{"formula": "film of AgMg(110) on CaO(110)", "xc": "ML-r2SCAN+rVV10", "remark": "this method failed a lab check", "ideal work of separation [J/m²]": 1.46}
{"formula": "film of Rh(111) on Ta2C(01−12)", "xc": "ML-r2SCAN+rVV10", "remark": "this method failed a lab check", "ideal work of separation [J/m²]": 4.76}
{"formula": "film of Ca(111) on VN(110)", "xc": "ML-r2SCAN+rVV10", "remark": "this method failed a lab check", "ideal work of separation [J/m²]": 2.73}
{"formula": "film of TiAl(101) on BAs(110)", "xc": "ML-r2SCAN+rVV10", "remark": "this method failed a lab check", "ideal work of separation [J/m²]": 2.56}
{"formula": "film of Sb(0001) on Sn-terminated Zr2SnC(0001)", "xc": "ML-r2SCAN+rVV10", "remark": "this method failed a lab check", "ideal work of separation [J/m²]": 0.79}
{"formula": "film of Os(0001) on NaCl(001)", "xc": "ML-r2SCAN+rVV10", "remark": "this method failed a lab check", "ideal work of separation [J/m²]": 0.45}
{"formula": "Pb(111) on Y2O3(110) (bixbyite structure)", "xc": "ML-r2SCAN+rVV10", "remark": "this method failed a lab check", "ideal work of separation [J/m²]": 0.67}
{"formula": "film of CuAu(101) on YB2(10−11)", "xc": "ML-r2SCAN+rVV10", "remark": "this method failed a lab check", "ideal work of separation [J/m²]": 2.65}
{"formula": "film of Bi(0001) on C-terminated Ti3AlC(111)", "xc": "ML-r2SCAN+rVV10", "remark": "this method failed a lab check", "ideal work of separation [J/m²]": 1.26}
{"formula": "film of Pt(111) on ZrN(110)", "xc": "ML-r2SCAN+rVV10", "remark": "this method failed a lab check", "ideal work of separation [J/m²]": 4.19}
{"formula": "film of K(110) on Ta2O5(111)", "xc": "ML-r2SCAN+rVV10", "remark": "this method failed a lab check", "ideal work of separation [J/m²]": 0.87}
{"formula": "film of Co(0001) on LaInO3(010)", "xc": "ML-r2SCAN+rVV10", "remark": "this method failed a lab check", "ideal work of separation [J/m²]": 2.35}
{"formula": "film of Ce(111) on MoC(10−10)", "xc": "ML-r2SCAN+rVV10", "remark": "this method failed a lab check", "ideal work of separation [J/m²]": 4.38}
{"formula": "film of In(101) on HfN(001)", "xc": "ML-r2SCAN+rVV10", "remark": "this method failed a lab check", "ideal work of separation [J/m²]": 1.69}
{"formula": "film of Y(0001) on CaF2(110)", "xc": "ML-r2SCAN+rVV10", "remark": "this method failed a lab check", "ideal work of separation [J/m²]": 0.87}
{"formula": "film of TiN(001) on Mo-terminated Mo3Si(001)", "xc": "ML-r2SCAN+rVV10", "remark": "this method failed a lab check", "ideal work of separation [J/m²]": 2.33}